# Machine-learning estimates for materials that may not exist (not calculations)

With ML-r2SCAN, we obtain for Ta6Ti12Si3Sb2P4 (P4mm) a plasma frequency of 2.77 eV.

With ML-r2SCAN+rVV10, we obtain for ordered GdAgSe0.5S1.5 (Cm) a hole mass of 0.65 m_e.

Calculations on LiHoGe2O6 (Pmc21) with ML-r2SCAN+rVV10 (remark: 4f levels left out) yield an estimated band gap of 3.83 eV.

Calculations on P in Pt at 450 K with ML-r2SCAN yield a free energy of segregation to grain boundaries of -1.48 eV.

With ML-r2SCAN+rVV10, we obtain for two-layer MoO3 (remark: this method failed a lab check) a work of separation of 0.381 J/m².

With ML-r2SCAN+rVV10, we obtain for AgGeBr3 (P1) (300 K) an isotopically pure lattice thermal conductivity of 0.316 W/(m K).

Calculations on an orthorhombic Sr2PdO3(001)/InSe(0001) [P6_3/mmc] junction with ML-r2SCAN+rVV10 (remark: this method failed a lab check) yield a work of separation of 0.40 J/m².

Calculations on 1L MoS2 supported on Ta(110) with ML-r2SCAN+rVV10 yield a unrelaxed work of separation of 2.43 J/m².

With ML-r2SCAN+rVV10, we obtain for I4/mcm Ir3Si(001) on P4/nmm ZrS(001) (remark: this method failed a lab check) a work of separation of 2.94 J/m².

Calculations on the Sr0.5Pb0.5Zr0.75Hf0.25O3/KNbO3 heterojunction on a (001) Ba0.5Pb0.5TiO3 substrate with an ML model of a dielectric-dependent hybrid+SOC (remark: this method failed a lab check) yield an electron barrier from the first layer into the second of -2.03 eV.

Calculations on Cu6RhSn2 (P-62m) with ML-r2SCAN yield a bulk modulus of 135 GPa.

Calculations on P42/mnm MgF2(100) on P-3m1 CaO2H2(0001) with ML-r2SCAN+rVV10 (remark: this method failed a lab check) yield a work of separation of 0.25 J/m².

With ML-HSE06, we obtain for Sc4N2Se3 (C2/m) an electronic permittivity of 6.96.

With ML-r2SCAN+rVV10 with HSE06 band edges, we obtain for trigonal CaZn2As2(10-11) deposited on cubic BaSnO3(100) a valence offset (film less substrate) of 3.19 eV.

With ML-r2SCAN, we obtain for a Li/CdSe(000-1) Schottky contact an interface energy of -4.08 J/m².

With ML-r2SCAN, we obtain for the interface between PtSb and a-ZrO2 (remark: a learned potential made the glass; this method failed a lab check) an effective work function of 4.69 eV.